Rough figures, taken from calculations and perturbed at random

monoclinic ZrO2 in P21/c, nearest-neighbour configuration of the Ta_Zr substitutional defect and an empty Zr lattice site by approximate HSE06 (remark: v_Zr can rearrange into a lower defect) => binding energy (positive if they attract) (Fermi level at mid-gap) 1.22 eV
HfO2 in Pca21, first-neighbour pair formed by Sr at a site normally held by Hf and a vacancy on the O sublattice by approximate HSE06 => Fermi-level-dependent binding energy at mid-gap 1.66 eV
alpha-quartz SiO2, Al atom occupying a Si site paired with S replacing an O atom by approximate HSE06 => binding energy for all-neutral constituents 1.91 eV
wurtzite GaN in P63mc, F_N-H_i pair by approximate HSE06 => binding energy (positive if they attract) (F_N(0) + H_i(+1) → F_N–H_i(+1)) 2.4 eV
4H-SiC in P63mc, B_Si-Ga_Si pair by approximate HSE06 => stabilization energy of the pair in B_Si(0) + Ga_Si(-1) → B_Si–Ga_Si(-1) 0.1 eV
alpha-Al2O3, Zn_Al substitution beside a calcium atom occupying an aluminum site by approximate HSE06 (remark: the host may rearrange around Ca_Al–Zn_Al(+2)) => binding energy of the pair in charge state +2 0.67 eV
w-AlN, C on N's site next to Sc on Al's site by approximate HSE06 => neutral complex dissociation energy -0.05 eV
beta-Ga2O3, Li atom at an interstitial site beside C replacing an O atom by approximate HSE06 (remark: the host may rearrange around C_O–Li_i(+4)) => binding energy (positive if they attract) (C_O(+3) + Li_i(+1) → C_O–Li_i(+4)) -0.9 eV
Hf0.5Zr0.5O2 in hafnia's polar orthorhombic form, with Hf and Zr in alternate (001) planes, Ta atom occupying a Hf site beside a La_Zr substitution by approximate HSE06 => fixed-charge binding energy (q = -1) 0.43 eV